BaGaGeH in P3m1; ML-r2SCAN meta-GGA; hole-polaron mass m$_{pol}$: 0.4 mₑ
MgSn2P2 in P42mc; ML-r2SCAN meta-GGA; hole-polaron mass m$_{pol}$: 0.34 mₑ